Surrogate-model predictions

Within ML-predicted HSE06 hybrid DFT, the B_Hf-Si_Hf complex in monoclinic hafnium oxide (remark: shallow levels aren't counted) is found to have a charge-state transition level (0/-) referenced to the VBM of 1.14 eV.

The K_i-Mn_i complex in bixbyite scandium oxide was studied in surrogate HSE06 hybrid DFT (remark: shallow levels aren't counted), where its charge-state transition level (4+/3+) referenced to the VBM equals 1.62 eV.